Values estimated by a neural network for real and hypothetical materials (not simulated directly)

Crystal  Space group  Theory  Result
Ag<sub>2</sub>Zn<sub>2</sub>TeO<sub>6</sub>  C222<sub>1</sub>, No. 20  ML-DFT-r2SCAN  atomisation energy per atom 3.57 eV/atom
Ni<sub>5</sub>ZnAg<sub>4</sub>  P4/mmm, No. 123  ML-DFT-r2SCAN  elastic stiffness C12 103 GPa
Zr6VO12  R-3  ML-DFT-r2SCAN  interband part of Im ε(ω) at a photon energy of 3 eV 0.671
Fr2KGa3F12  R-3m  ML-r2SCAN shifted to the HSE06 gap  direct absorption onset at α = 10 μm⁻¹ 8.78 eV